## BrCuH9NO10S [P-1]
ML-HSE06 results
estimated band gap: 4.25 eV

## amorphous As47S44Se9
ML-r2SCAN+D3 results
remark: a learned potential made the glass
formation energy: -0.03 eV/atom

## amorphous Al0.63Si0.37O1.268N0.278
ML-r2SCAN results
remark: a learned potential made the glass
static dielectric constant: 7.5

## Cr3RbS5 [C2/m]
ML-HSEsol results
remark: without LO-TO splitting
highest zone-center phonon frequency: 395 cm-1

## Fm-3m Ag(110) on F-43m InSb(100)
ML-r2SCAN+rVV10 with HSE06 band edges results
remark: this method failed a lab check
electron barrier: -0.05 eV

## film of Immm Ti3B4(001) on I-42d ZnSnP2(101)
ML-r2SCAN+rVV10 results
remark: this method failed a lab check
work of separation: 2.54 J/m²

## Mg3In [P4/ncc]
ML-r2SCAN results
estimated band gap: 0.00 eV

## MnO3V [P1]
ML-r2SCAN+U results
remark: without LO-TO splitting
highest zone-center phonon frequency: 692 cm-1